{"compound": "K2YPuSe4", "space_group": "P2/m", "method": "ML-r2SCAN+rVV10 shifted to the HSE06 gap", "direct absorption onset at α = 10 μm⁻¹ [eV]": 3.33}